These calculated values have been blurred a little, so none is exact

Q: What does approximate hybrid DFT (HSE06) give for the oxygen-silicon pair (O_i–Si_Hf) in HfO2 (space group Pca21)?
A: The pairing energy for neutral pair from neutral constituents (positive if bound) is 1.11 eV.

Q: What does approximate hybrid DFT (HSE06) give for the fluorine-magnesium pair (F_i–Mg_Si) in α-quartz SiO2 (space group P3221) (remark: Mg_Si–F_i(0) can rearrange into a lower defect; Mg_Si–F_i can rearrange into a lower defect; the host may rearrange around Mg_Si(0); F_i can rearrange into a lower defect)?
A: The pairing energy for Mg_Si^× + F_i^× ⇌ (Mg_Si–F_i)^× (positive if bound) is 1.55 eV.

Q: What does approximate hybrid DFT (HSE06) give for Sb on Ge's site next to Si on Ge's site in rutile GeO2 (space group P42/mnm)?
A: The pairing energy for Fermi level in the middle of the gap (positive if bound) is -0.25 eV.

Q: What does approximate hybrid DFT (HSE06) give for the vacancy-nitrogen pair (V_O–N_O) in hexagonal La2O3 (remark: a level of N_O–v_O may be missing)?
A: The pairing energy for N_O′ + V_O^× ⇌ (N_O–V_O)′ (positive if bound) is 0.34 eV.

Task: estimate the approximate hybrid DFT (HSE06) result for the phosphorus-aluminum pair (P_Si–Al_Si) in 4H-SiC (space group P63mc).
Answer: pairing energy for Al_Si′ + P_Si^• ⇌ (Al_Si–P_Si)^× (positive if bound) 0.25 eV

Task: estimate the approximate hybrid DFT (HSE06) result for the phosphorus-carbon pair (P_Si–C_N) in beta-Si3N4 (space group P63/m).
Answer: pairing energy for C_N^× + P_Si^• ⇌ (C_N–P_Si)^• (positive if bound) 0.59 eV

Q: What does approximate hybrid DFT (HSE06) give for a fluorine–calcium divacancy (V_F–V_Ca) in α-CaF2 (remark: the host may rearrange around v_Ca–v_F(+1); the host may rearrange around v_Ca(0))?
A: The pairing energy for V_Ca^× + V_F^• ⇌ (V_Ca–V_F)^• (positive if bound) is 0.56 eV.

Task: estimate the approximate hybrid DFT (HSE06) result for the zinc-aluminum pair (Zn_Si–Al_Si) in Si.
Answer: pairing energy for neutral pair from neutral constituents (positive if bound) 1.87 eV

Q: What does approximate hybrid DFT (HSE06) give for the rhenium-carbon pair (Re_Mo–C_S) in 2H-MoS2 (remark: the donor level of Re_Mo is probably too deep)?
A: The pairing energy for C_S′ + Re_Mo^• ⇌ (C_S–Re_Mo)^× (positive if bound) is 0.68 eV.

Q: What does approximate hybrid DFT (HSE06) give for Si on In's site next to a vacancy of O in bixbyite In2O3 (space group Ia-3)?
A: The pairing energy for neutral pair from neutral constituents (positive if bound) is 0.48 eV.

Q: What does approximate hybrid DFT (HSE06) give for the vacancy-scandium pair (V_O–Sc_Hf) in ordered Hf0.5Zr0.5O2 (space group Pc) (ordered alloy)?
A: The pairing energy for Sc_Hf′ + V_O^•• ⇌ (Sc_Hf–V_O)^• (positive if bound) is 0.53 eV.

Q: What does approximate hybrid DFT (HSE06) give for N on O's site next to P on Si's site in HfSiO4 (space group I41/amd) (remark: N_O–P_Si(-4) has rearranged away from the named sites; some electrons of N_O–P_Si(-4) may be the host's own; some electrons of P_Si(-3) may be the host's own)?
A: The pairing energy for N_O′ + P_Si′′′ ⇌ (N_O–P_Si)′′′′ (positive if bound) is -0.61 eV.

Q: What does approximate hybrid DFT (HSE06) give for In on Cd's site next to a vacancy of Te in zinc-blende CdTe (space group F-43m)?
A: The pairing energy for In_Cd^• + V_Te^× + 2 e⁻ ⇌ (In_Cd–V_Te)′ (positive if bound) is 1.44 eV.

Task: estimate the approximate hybrid DFT (HSE06) result for the nitrogen-aluminum pair (N_O–Al_Zn) in InGaZnO4 (space group P2/m) (ordered alloy).
Answer: pairing energy for neutral pair from neutral constituents (positive if bound) 1.43 eV

Task: estimate the approximate hybrid DFT (HSE06) result for the vacancy-sodium pair (V_S–Na_Zn) in cubic ZnS.
Answer: pairing energy for neutral pair from neutral constituents (positive if bound) 1.93 eV

Task: estimate the approximate hybrid DFT (HSE06) result for the zirconium-germanium pair (Zr_Al–Ge_Al) in α-Al2O3.
Answer: pairing energy for Fermi level in the middle of the gap (positive if bound) -0.38 eV

Task: estimate the approximate hybrid DFT (HSE06) result for the vacancy-antimony pair (V_O–Sb_Sn) in rutile SnO2.
Answer: pairing energy for Fermi level in the middle of the gap (positive if bound) -0.92 eV

Task: estimate the approximate hybrid DFT (HSE06) result for the scandium-scandium pair (Sc_Al–Sc_Al) in AlN.
Answer: pairing energy for Sc_Al^× + Sc_Al^× ⇌ (Sc_Al–Sc_Al)^× (positive if bound) -0.23 eV

Task: estimate the approximate hybrid DFT (HSE06) result for the cadmium-cadmium pair (Cd_Ga–Cd_Ga) in GaN.
Answer: pairing energy for neutral pair from neutral constituents (positive if bound) -0.46 eV

Task: estimate the approximate hybrid DFT (HSE06) result for Al on Zr's site next to Ga on Zr's site in monoclinic ZrO2 (space group P21/c) (remark: the host may rearrange around Al_Zr–Ga_Zr(+2); the host may rearrange around Al_Zr(+1); the host may rearrange around Ga_Zr(+1)).
Answer: pairing energy for Al_Zr^• + Ga_Zr^• ⇌ (Al_Zr–Ga_Zr)^•• (positive if bound) 1.69 eV

Task: estimate the approximate hybrid DFT (HSE06) result for the vacancy-lithium pair (V_Mg–Li_Mg) in MgO.
Answer: pairing energy for Li_Mg′ + V_Mg′′ ⇌ (Li_Mg–V_Mg)′′′ (positive if bound) -0.53 eV

Q: What does approximate hybrid DFT (HSE06) give for a vacancy of N next to interstitial H in Si2N2O (space group Cmc21) (remark: v_N–H_i(0) can rearrange into a lower defect; v_N–H_i can rearrange into a lower defect; v_N(0) can rearrange into a lower defect; v_N can rearrange into a lower defect)?
A: The pairing energy for neutral pair from neutral constituents (positive if bound) is 3.65 eV.

Q: What does approximate hybrid DFT (HSE06) give for the hydrogen-chlorine pair (H_i–Cl_O) in cuprite Cu2O?
A: The pairing energy for Cl_O^• + H_i^× ⇌ (Cl_O–H_i)^• (positive if bound) is 0.48 eV.

Q: What does approximate hybrid DFT (HSE06) give for Al on C's site next to Al on C's site in C (space group Fd-3m)?
A: The pairing energy for Al_C′ + Al_C^× ⇌ (Al_C–Al_C)′ (positive if bound) is -0.11 eV.

Q: What does approximate hybrid DFT (HSE06) give for the oxygen-beryllium pair (O_N–Be_B) in h-BN (space group P63/mmc)?
A: The pairing energy for Be_B′ + O_N^• ⇌ (Be_B–O_N)^× (positive if bound) is 2.4 eV.

Task: estimate the approximate hybrid DFT (HSE06) result for the zinc-magnesium pair (Zn_i–Mg_Zn) in ZnO (remark: Mg_Zn–Zn_i(+2) has rearranged away from the named sites).
Answer: pairing energy for neutral pair from neutral constituents (positive if bound) -0.46 eV

Q: What does approximate hybrid DFT (HSE06) give for the hydrogen-molybdenum pair (H_i–Mo_W) in 2H-WS2?
A: The pairing energy for neutral pair from neutral constituents (positive if bound) is -0.14 eV.